ML-r²SCAN+rVV10 predicts that PdRh2S6 [P-31m, trigonal] has an unscreened plasma energy of the conduction electrons of 3.48 eV.
ML-DFT-r2SCAN gives La4Au [I4/m, tetragonal] an imaginary part of the dielectric constant due to interband transitions at 5 eV of 4.62.